Machine-learning estimates, not calculations

formula & space group & system & theory & result \\
\hline
monoclinic HfO2 & P21/c & Ta on Hf's site next to Te on O's site & ML-estimated HSE & pair binding energy ((Ta_Hf–Te_O)⁺ from Ta_Hf⁺ + Te_O⁰, > 0 is attractive) 0.4 eV \\
wurtzite GaN & P63mc & Si on Ga's site next to a vacancy of Ga & ML-estimated HSE & pair binding energy ((Si_Ga–V_Ga)⁻ from Si_Ga⁺ + V_Ga²⁻, > 0 is attractive) 1.23 eV \\
4H-silicon carbide & - & N–Al complex (N_i–Al_Si) & surrogate HSE & pair binding energy (EF at the CBM, > 0 is attractive) -0.31 eV \\
beta-gallium(III) oxide & - & Ge–C complex (Ge_Ga–C_O) & surrogate HSE & pair binding energy (EF at midgap, > 0 is attractive) -0.49 eV \\
diamond cubic silicon & No. 227 & Se–Pd complex (Se_Si–Pd_Si) & estimated HSE & pair binding energy ((Pd_Si–Se_Si)⁺ from Pd_Si⁰ + Se_Si⁺, > 0 is attractive) 1.34 eV \\
h-BN & P63/mmc & I on N's site next to Si on N's site & ML-HSE & pair binding energy ((I_N–Si_N)⁺ from I_N²⁺ + Si_N⁻, > 0 is attractive) 2.35 eV \\
alpha-aluminum oxide & - & Hf–Be complex (Hf_Al–Be_Al) & ML-estimated HSE & pair binding energy (EF at midgap, > 0 is attractive) 0.83 eV \\
diamond-cubic germanium & No. 227 & Ti–Sb complex (Ti_Ge–Sb_Ge) & ML-estimated HSE & pair binding energy ((Sb_Ge–Ti_Ge)⁺ from Sb_Ge⁺ + Ti_Ge⁰, > 0 is attractive) 0.13 eV \\
monoclinic zirconium dioxide & No. 14 & In–Ca complex (In_Zr–Ca_Zr) & ML-estimated HSE & pair binding energy ((Ca_Zr–In_Zr)³⁻ from Ca_Zr²⁻ + In_Zr⁻, > 0 is attractive) -0.27 eV \\